Calculated results with some random noise added

4H-SiC, substitutional beryllium impurity at the silicon site adjacent to a substitutional vanadium impurity at the silicon site by approximate HSE06 hybrid DFT (remark: at or just beyond a band edge in HSE06) -> trap level Et − Ev (−2/−3) 3.26 eV